# Surrogate-model predictions for possibly hypothetical materials (not simulated directly)

With ML-RPBE, we obtain for a (10-11)-oriented surface of CaAu2P2 (P-3m1) an adsorption energy of H by RPBE of -0.07 eV.
Calculations on a (201)-oriented surface of Sc2La3Hg2C4 (Cm) with an ML model of the study of adsorption in HSE06+D4 (starting from r2SCAN+rVV10's structures) yield an adsorption energy of CO by HSE06+D4 of -1.85 eV.
With ML-RPBE, we obtain for a (001)-oriented surface of V3Tc2Al (P4/mmm) an adsorption energy of N by RPBE of -2.39 eV.
With ML-RPBE, we obtain for the (110) surface of La3YAs4 (Cmmm) an adsorption energy of H by RPBE of 0.16 eV.
Calculations on a (210)-oriented surface of AgIn5O8 (F-43m) with an ML model of the study of adsorption in HSE06+D4 (starting from r2SCAN's structures) yield an adsorption energy of H by HSE06+D4 of -1.25 eV.
With ML-r²SCAN, we obtain for a (010)-oriented surface of CaZn (Cmcm) an adsorption energy of O by r2SCAN of -2.12 eV.
With ML-RPBE, we obtain for a (31-2)-oriented surface of As5GeTe4 (C2/m) an adsorption energy of H by RPBE of 0.12 eV.
With ML-RPBE, we obtain for a (110)-oriented surface of Y2RhIn (Fm-3m) an adsorption energy of N by RPBE of -1.16 eV.
Calculations on a (110)-oriented surface of Y4VSe3 (Cmcm) with ML-r²SCAN yield an adsorption energy of CO by r2SCAN of -2.24 eV.
Calculations on a (100)-oriented surface of Sb2O5 (Pmmn) with ML-RPBE yield an adsorption energy of N2 by RPBE of 2.31 eV.
With ML-BEEF-vdW, on RPBE's structures, we obtain for the (100) surface of Mg2MnFe5B2 (P4/mbm) an adsorption energy of H by BEEF-vdW of -0.67 eV.
Calculations on a (010)-oriented surface of La6RhPd5 (Immm) with ML-r²SCAN yield an adsorption energy of H by r2SCAN of -0.62 eV.
With an ML model of the study of adsorption in HSE06 (starting from r2SCAN's structures), we obtain for a (100)-oriented surface of Fe2Co4ZnGa (P4/mmm) an adsorption energy of S by HSE06 of -2.47 eV.
With ML-RPBE, we obtain for the (10-10) surface of Y3Ir3O11 (P-3) an adsorption energy of O by RPBE of 1.67 eV.
With an ML model of the study of adsorption in HSE06 (starting from r2SCAN+rVV10's structures), we obtain for a (112)-oriented surface of W3Te2S12 (P1) an adsorption energy of CO by HSE06 of -0.52 eV.
With ML-RPBE, we obtain for a (100)-oriented surface of YZr3Si4 (Pm-3m) an adsorption energy of CH3 by RPBE of 0.60 eV.
Calculations on the (001) surface of CaMnTc2O6 (P42/nmc) with ML-RPBE yield an adsorption energy of O by RPBE of 0.20 eV.
With ML-RPBE, we obtain for a (101)-oriented surface of Y2Ti5NbS8 (I4/mmm) an adsorption energy of C by RPBE of 1.95 eV.
Calculations on a (112)-oriented surface of HfFeCo2In2 (P2_1/m) with ML-RPBE yield an adsorption energy of CH3 by RPBE of 0.42 eV.
Calculations on a (331)-oriented surface of OsRh2Ir3 (Cmmm) with ML-BEEF-vdW, on RPBE's structures yield an adsorption energy of H by BEEF-vdW of -0.44 eV.
Calculations on a (010)-oriented surface of Ir5Be3Si2 (P2_12_12_1) with ML-r²SCAN yield an adsorption energy of NH3 by r2SCAN of -1.38 eV.
Calculations on the (010) surface of MgMnB (Cmcm) with ML-BEEF-vdW, on RPBE's structures yield an adsorption energy of H by BEEF-vdW of -0.19 eV.
With ML-RPBE, we obtain for a (01-14)-oriented surface of TiPtZn (P-3m1) an adsorption energy of S by RPBE of -2.16 eV.
With ML-RPBE, we obtain for the (100) surface of ReCu2 (C2/m) an adsorption energy of O by RPBE of 0.36 eV.
With ML-RPBE, we obtain for a (001)-oriented surface of CrBe2B2 (I4/mmm) an adsorption energy of N by RPBE of -0.88 eV.
Calculations on a (111)-oriented surface of IrBi4Br2 (C2/m) with ML-RPBE yield an adsorption energy of H by RPBE of 0.00 eV.
With an ML model of the study of adsorption in HSE06+D4 (starting from r2SCAN's structures), we obtain for the (111) surface of ZrAuAl2 (P4/mmm) an adsorption energy of HCOO by HSE06+D4 of -3.04 eV.
Calculations on a (001)-oriented surface of Na2LaBiSe4 (P2/m) with ML-r²SCAN yield an adsorption energy of NH3 by r2SCAN of -0.65 eV.
With ML-RPBE, we obtain for the (0001) surface of Zn2Ti3Pa2N4 (R-3m) an adsorption energy of O by RPBE of -0.46 eV.
Calculations on the (100) surface of In2PdPtAu12 (I4/mmm) with ML-r²SCAN yield an adsorption energy of F by r2SCAN of 0.09 eV.
Calculations on a (101)-oriented surface of Y2Mo3Si4 (P2_1/c) with ML-RPBE yield an adsorption energy of C by RPBE of 1.59 eV.
With ML-BEEF-vdW, on RPBE's structures, we obtain for a (11-20)-oriented surface of MgInSbSe (R3m) an adsorption energy of OH by BEEF-vdW of -0.37 eV.